Estimates from a network trained on simulations for real and hypothetical materials (not simulated directly).

an ML model of a learned potential run on amorphous Ge–As–Te–Se (9 at.% Ge, 12 at.% As, 53 at.% Te and 26 at.% Se) finished: density (d) = 5.1 g/cm3
an ML model of a learned potential run on amorphous tantalum strontium lanthanum oxide (Sr/(Ta+Sr+La) = 0.35, La/(Ta+Sr+La) = 0.22) finished: density (d) = 6.1 g/cm3
an ML model of a learned potential run on amorphous As29Ge56Se15 finished: density (d) = 4.8 g/cm3
an ML model of a learned potential run on amorphous Si43Y42Ta15 oxide finished: density (d) = 4.5 g/cm3
an ML model of a learned potential run on amorphous SiAlYON (25.1 at.% Si, 11.2 at.% Al, 2.3 at.% Y, 43.6 at.% O and 17.8 at.% N) finished: density (d) = 2.8 g/cm3
an ML model of a learned potential run on amorphous Si–Sb–Se (36 at.% Si, 9 at.% Sb and 55 at.% Se) finished: density (d) = 3.4 g/cm3
an ML model of a learned potential run on amorphous Ga–Si–Sb (80 at.% Ga, 11 at.% Si and 9 at.% Sb) finished: density (d) = 4.8 g/cm3
an ML model of a learned potential run on amorphous Si81La13Al6 oxynitride with 38% N finished: density (d) = 3.3 g/cm3
an ML model of a learned potential run on amorphous Ga–Ge–Te–S (8 at.% Ga, 15 at.% Ge, 22 at.% Te and 55 at.% S) finished: density (d) = 3.5 g/cm3
an ML model of a learned potential run on amorphous AlTaON (37.4 at.% Al, 5.1 at.% Ta, 34.5 at.% O and 23 at.% N) finished: density (d) = 4.0 g/cm3
an ML model of a learned potential run on amorphous germanium yttrium titanium oxide (Y/(Ge+Y+Ti) = 0.37, Ti/(Ge+Y+Ti) = 0.05) finished: density (d) = 4.3 g/cm3
an ML model of a learned potential run on amorphous aluminum silicon strontium oxide (Si/(Al+Si+Sr) = 0.35, Sr/(Al+Si+Sr) = 0.29) finished: density (d) = 3.2 g/cm3
an ML model of a learned potential run on amorphous La51Sb49 oxynitride with 18% N finished: density (d) = 5.5 g/cm3
an ML model of a learned potential run on amorphous strontium yttrium silicon oxide (Y/(Sr+Y+Si) = 0.22, Si/(Sr+Y+Si) = 0.16) finished: density (d) = 4.3 g/cm3
an ML model of a learned potential run on amorphous As18Sb18Ge13Te27Se24 finished: density (d) = 5.1 g/cm3
an ML model of a learned potential run on amorphous silicon aluminum lanthanum oxide (Al/(Si+Al+La) = 0.18, La/(Si+Al+La) = 0.13) finished: density (d) = 2.8 g/cm3
an ML model of a learned potential run on amorphous Ge41Sb22Te32S5 finished: density (d) = 5.4 g/cm3
an ML model of a learned potential run on amorphous As–Sb–S (32 at.% As, 25 at.% Sb and 43 at.% S) finished: density (d) = 4.0 g/cm3
an ML model of a learned potential run on amorphous GeYAlON (27.8 at.% Ge, 6.6 at.% Y, 4.2 at.% Al, 40.5 at.% O and 20.9 at.% N) finished: density (d) = 4.2 g/cm3
an ML model of a learned potential run on amorphous SiAlLaON (21.6 at.% Si, 12.8 at.% Al, 5.6 at.% La, 38.4 at.% O and 21.6 at.% N) finished: density (d) = 3.4 g/cm3
an ML model of a learned potential run on amorphous Sb24As13Se63 finished: density (d) = 4.9 g/cm3
an ML model of a learned potential run on amorphous Ge–Se–S (33 at.% Ge, 47 at.% Se and 20 at.% S) finished: density (d) = 3.5 g/cm3
an ML model of a learned potential run on amorphous gallium tantalum oxide (Ta/(Ga+Ta) = 0.34) finished: density (d) = 5.4 g/cm3
an ML model of a learned potential run on amorphous Ge–Sb–Se–S (14 at.% Ge, 11 at.% Sb, 9 at.% Se and 66 at.% S) finished: density (d) = 3.0 g/cm3
an ML model of a learned potential run on amorphous Sb–Se (31 at.% Sb and 69 at.% Se) finished: density (d) = 5.1 g/cm3
an ML model of a learned potential run on amorphous As51Y32La17 oxide finished: density (d) = 4.7 g/cm3
an ML model of a learned potential run on amorphous Si68Ti24Mg8 oxide finished: density (d) = 2.5 g/cm3
an ML model of a learned potential run on amorphous SiYScON (17.8 at.% Si, 10.8 at.% Y, 8.5 at.% Sc, 59.8 at.% O and 3.1 at.% N) finished: density (d) = 3.6 g/cm3
an ML model of a learned potential run on amorphous aluminum silicon oxide (Si/(Al+Si) = 0.16) finished: density (d) = 2.8 g/cm3
an ML model of a learned potential run on amorphous MgYSiON (16.6 at.% Mg, 13.2 at.% Y, 12.7 at.% Si, 48.9 at.% O and 8.6 at.% N) finished: density (d) = 3.7 g/cm3
an ML model of a learned potential run on amorphous Ga–Ge–Te–Se (22 at.% Ga, 4 at.% Ge, 14 at.% Te and 60 at.% Se) finished: density (d) = 4.6 g/cm3
an ML model of a learned potential run on amorphous SiYTiON (18.3 at.% Si, 15.7 at.% Y, 3.4 at.% Ti, 53.8 at.% O and 8.8 at.% N) finished: density (d) = 3.8 g/cm3